According to ML-HSE06 + spin-orbit coupling, In0.375Al0.625As0.25Sb0.75/InAs on GaSb(001) (remark: this method failed a lab check) has a conduction band lineup (second layer measured from the first layer) of -1.2 eV. At the ML-r2SCAN+rVV10 level, amorphous Ba₈₇Ti₁₃ (at.%) (remark: a learned potential made the glass) shows an elastic modulus (E) of 16 GPa. According to ML-r2SCAN, tetragonal Pa₂Ru₄ZnSn (space group No. 123) has an estimated electronic band gap of 0.0 eV. At the ML-r2SCAN with HSE06's shift level, amorphous Li₁₇Ge₈₃ (at.%) (remark: a learned potential made the glass; this method failed a lab check) shows an estimated Tauc optical gap of 0.7 eV. At the ML model of a learned potential level, amorphous Al₁₃Ga₃Ge₅Te₇₉ (at.%) shows a specific mass of 5.3 g/cc. According to ML-r2SCAN, Sn solute in Cu at 500 K has a grain-boundary segregation free energy ΔG_seg of -0.6 eV. According to ML-r2SCAN, Ba2MgIrO6 (space group Fm-3m) has an estimated electronic band gap of 0.5 eV. According to ML-r2SCAN+rVV10, amorphous Ge19Te38S36Se7 (remark: a learned potential made the glass) has a gravimetric density of 4.2 g/cc. At the ML-HSE06 + spin-orbit coupling level, In₀.₉₃₇₅Ga₀.₀₆₂₅P/In₀.₆₈₇₅Al₀.₃₁₂₅As, coherently strained to (110)-oriented Ge (remark: this method failed a lab check) shows a conduction band lineup (second layer measured from the first layer) of -0.1 eV. At the ML-HSE06 level, a gallium vacancy (V_Ga) in rhombohedral SrCaAl₂Ga₂Te₈ (space group No. 146) (remark: further charges may be stable) shows a (0/−) level relative to the valence band maximum of 0.7 eV. According to ML-r2SCAN, the (112̄0) facet of hexagonal La₃CuSiS₇ (space group No. 173) has an ionisation energy of 4.2 eV. According to ML-r2SCAN, rhombohedral LiGa₃O₄(OH)₂ (space group No. 160) (remark: without LO-TO splitting) has a highest phonon wavenumber at q = 0 (without LO–TO splitting) of 2755 cm⁻¹. At the ML-r2SCAN level, triclinic C₆H₈GdNO₉S (space group No. 2) shows a static εr of 5.6. According to ML-HSE06, Ge14H15NO2S (space group P-1) has an estimated electronic band gap of 2.2 eV. According to ML-r2SCAN, BiNb3O9 (space group C2) has an electron band mass of 1.6 m₀. At the ML-HSE06 level, amorphous Al₂O₃–Sc₂O₃–SiO₂ (55 mol% Al₂O₃, 25.2 mol% Sc₂O₃, 19.8 mol% SiO₂) (remark: a learned potential made the glass) shows an estimated Eg including tail states of 5.4 eV. According to ML-r2SCAN, monoclinic K₂Li₂CeTe₄ (space group No. 12) has a hole effective mass mp* of 1.5 m₀. According to ML-r2SCAN, V3Pd on 6H-SiC(000-1) has an interfacial energy per unit area (γ_int) of 1.4 J/m². According to ML-r2SCAN, a Ho₃Nb/amorphous zirconia stack (remark: a learned potential made the glass) has an unrelaxed W_sep of 4.6 J/m². At the ML-HSE06 level, Cs2NbTeBr5 (space group I4mm) shows an estimated electronic band gap of 1.6 eV. According to an ML model of a dielectric-dependent hybrid + spin-orbit coupling, SrHf₀.₇₅Sn₀.₂₅O₃/KTa₀.₅Nb₀.₅O₃, coherently strained to (001)-oriented BiScO₃ (remark: this method failed a lab check) has a conduction band lineup (second layer measured from the first layer) of -3.0 eV. According to ML-r2SCAN, an amorphous SiO₂–HfO₂ dielectric stack incorporating an interlayer of terbium oxide (remark: a learned potential made the glass; this method failed a lab check; the HfO2 is largely crystalline) has a ΔVth of -0.41 V. According to ML-r2SCAN with HSE06 band edges, an indium-for-cadmium substitution (In_Cd) in monoclinic Ca₂CdWO₆ (space group No. 14) (remark: further charges may be stable) has a (+/0) level relative to the valence band maximum of 3.9 eV. At the ML-r2SCAN level, amorphous Y₂O₃–Sc₂O₃ (61 mol% Y₂O₃, 39 mol% Sc₂O₃) (remark: a learned potential made the glass) shows an estimated Eg including tail states of 4.0 eV.